Within ML-r2SCAN+rVV10 with HSE06 band edges, Re replacing W in tungsten(IV) selenide (WSe<sub>2</sub>) (P6<sub>3</sub>/mmc) (in the growth environment that most promotes this defect) (remark: further charges may be stable) is found to have a formation energy with the Fermi level at midgap of 0.75 eV.

An interstitial H atom in ordered ZnSnSb<sub>0.5</sub>P<sub>1.5</sub> (C2) was studied in an ML model of the study of a defect (r2SCAN+rVV10, against HSE06's band edges) (remark: further charges may be stable), where its mid-gap defect formation energy in the most favourable chemical-potential limit equals 1.51 eV.